# Neural-network predictions for real and hypothetical materials (not calculations)

[ML-DFT (r2SCAN)] a-Si–P–Zn–La–O (17.1 at.% Si, 8 at.% P, 7.3 at.% Zn, 2.4 at.% La and 65.2 at.% O) (remark: a learned potential made the glass): static relative permittivity = 6.16